Machine-learning estimates, not calculations

Diffusion of the Mg_Si-V_Si complex in 4H-SiC (#186) (-1 charge state) was studied in ML-estimated r²SCAN, where its migration barrier equals 4.27 eV.